Estimated by a model fitted to DFT

{"formula": "cassiterite (SnO₂)", "case": "defect pair of a hafnium-on-tin substitution and a carbon-on-oxygen substitution (Hf_Sn–C_O)", "xc": "estimated HSE", "remark": "shallow levels aren't counted", "transition level (2+/−) above Ev [eV]": 2.69}
{"formula": "2H-WS₂", "sg": "P6₃/mmc", "case": "defect pair of a gallium-on-tungsten substitution and a boron-on-tungsten substitution (Ga_W–B_W)", "xc": "surrogate HSE", "binding energy (B_W²⁻ + Ga_W²⁻ → (B_W-Ga_W)⁴⁻, > 0 is attractive) [eV]": -1.25}
{"formula": "baddeleyite-type HfO₂", "case": "defect pair of a tantalum-on-hafnium substitution and a cadmium-on-hafnium substitution (Ta_Hf–Cd_Hf)", "xc": "ML-HSE", "binding energy (Cd_Hf²⁻ + Ta_Hf⁺ → (Cd_Hf-Ta_Hf)⁻, > 0 is attractive) [eV]": 0.64}
{"formula": "Si-I", "case": "defect pair of the nitrogen interstitial and a substitutional silver dopant (Nᵢ–Ag_Si)", "xc": "ML-estimated HSE", "remark": "shallow levels aren't counted", "donor level (+/0) above Ev [eV]": 0.21}
{"formula": "α-quartz GeO₂", "case": "defect pair of an arsenic-on-oxygen substitution and a silver-on-germanium substitution (As_O–Ag_Ge)", "xc": "ML-HSE", "binding energy (Ag_Ge⁺ + As_O²⁺ → (Ag_Ge-As_O)³⁺, > 0 is attractive) [eV]": 6.51}
{"formula": "theta-Al2O3", "sg": "C2/m", "case": "Na on Al's site next to Si on O's site", "xc": "ML-predicted HSE", "binding energy (Na_Al⁻ + Si_O⁴⁺ → (Na_Al-Si_O)³⁺, > 0 is attractive) [eV]": 5.65}
{"formula": "wurtzite GaN", "sg": "P6₃mc", "case": "defect pair of a silicon-on-nitrogen substitution and a sulfur-on-nitrogen substitution (Si_N–S_N)", "xc": "ML-predicted HSE", "remark": "shallow levels aren't counted", "double donor level (2+/+) above Ev [eV]": 0.85}
{"formula": "rocksalt MgO", "case": "sodium–vacancy pair moving on the magnesium sublattice, triply negative", "xc": "ML-predicted r²SCAN", "migration barrier [eV]": 2}
{"formula": "zincblende BAs", "case": "manganese diffusing interstitially, singly negative", "xc": "surrogate HSE", "migration barrier [eV]": 1.94}
{"formula": "3C-SiC", "case": "defect pair of an oxygen-on-carbon substitution and a gallium-on-carbon substitution (O_C–Ga_C)", "xc": "ML-estimated HSE", "binding energy (Ga_C⁻ + O_C²⁺ → (Ga_C-O_C)⁺, > 0 is attractive) [eV]": 1.4}
{"formula": "zincblende GaAs", "case": "defect pair of a zirconium-on-gallium substitution and an oxygen-on-arsenic substitution (Zr_Ga–O_As)", "xc": "ML-predicted HSE", "binding energy (neutral pair from neutral constituents, > 0 is attractive) [eV]": 1.63}
{"formula": "rocksalt TiC", "case": "oxygen–vacancy pair moving on the titanium sublattice", "xc": "ML-estimated r²SCAN", "migration barrier [eV]": 5.17}
{"formula": "wurtzite ZnO", "sg": "P63mc", "case": "S on O's site next to Y on Zn's site", "xc": "estimated HSE", "binding energy (neutral pair from neutral constituents, > 0 is attractive) [eV]": -0.18}
{"formula": "bixbyite Y₂O₃", "case": "sulfur diffusing interstitially, doubly negative", "xc": "ML-predicted r²SCAN", "migration barrier [eV]": 1.72}
{"formula": "HfZrO₄", "sg": "Pc", "case": "defect pair of the manganese interstitial and a titanium-on-hafnium substitution (Mnᵢ–Ti_Hf), an ordered alloy", "xc": "estimated HSE", "binding energy (Ti_Hf⁰ + Mnᵢ⁺ → (Ti_Hf-Mnᵢ)⁺, > 0 is attractive) [eV]": 0.7}
{"formula": "diamond-cubic Ge", "case": "phosphorus diffusing interstitially, singly positive", "xc": "ML-predicted HSE", "migration barrier [eV]": 0.48}
{"formula": "monoclinic ZrO₂", "case": "silver diffusing interstitially, net charge 0", "xc": "estimated r²SCAN", "migration barrier [eV]": 2.03}
{"formula": "zinc-blende CdTe", "sg": "F-43m", "case": "Ta on Cd's site next to interstitial H", "xc": "surrogate HSE", "remark": "shallow levels aren't counted", "transition level (2+/0) below Ec [eV]": 0.58}
{"formula": "bixbyite In₂O₃", "case": "defect pair of a native oxygen interstitial and the beryllium interstitial (Oᵢ–Beᵢ)", "xc": "ML-predicted HSE", "binding energy (Beᵢ²⁺ + Oᵢ²⁻ → (Beᵢ-Oᵢ)⁰, > 0 is attractive) [eV]": 2.45}
{"formula": "zincblende ZnS", "case": "defect pair of a bromine-on-sulfur substitution and a bromine-on-sulfur substitution (Br_S–Br_S)", "xc": "ML-predicted HSE", "binding energy (Br_S⁺ + Br_S⁺ → (Br_S-Br_S)²⁺, > 0 is attractive) [eV]": -0.32}
{"formula": "β-Si3N4", "sg": "P63/m", "case": "Si on N's site next to Ta on Si's site", "xc": "surrogate HSE", "remark": "shallow levels aren't counted", "acceptor level (0/−) above Ev [eV]": 4.11}
{"formula": "wurtzite AlN", "sg": "P63mc", "case": "As on Al's site next to Br on N's site", "xc": "ML-HSE", "binding energy (As_Al⁰ + Br_N²⁺ → (As_Al-Br_N)²⁺, > 0 is attractive) [eV]": 0.82}
{"formula": "beta-Ga2O3", "sg": "C2/m", "case": "interstitial Ga next to interstitial Ga", "xc": "ML-estimated HSE", "binding energy (Gaᵢ⁺ + Gaᵢ⁺ → (Gaᵢ-Gaᵢ)²⁺, > 0 is attractive) [eV]": 0.38}
{"formula": "InGaZnO4", "sg": "P2/m", "case": "Al on In's site next to interstitial Li, an ordered alloy", "xc": "ML-estimated HSE", "binding energy (Al_In⁰ + Liᵢ⁺ → (Al_In-Liᵢ)⁺, > 0 is attractive) [eV]": 0.14}